monoclinic Ba2As2S6(010) surface [P21/c], from the bulk band edges by ML-HSE06 -> VBM depth below vacuum 6.5 eV
(PH4)2VF5·6H2O [P-3c1] by ML-r2SCAN+U+rVV10 -> electron effective mass 47 m₀
trigonal Li5InC12(BH4)2 [P-3m1] by ML-r2SCAN+rVV10 -> shear modulus μ 58 GPa
ScNi2 on an aluminum nitride (0001) substrate by ML-r2SCAN with HSE06 band edges (remark: this method failed a lab check) -> Schottky barrier Φn 3.1 eV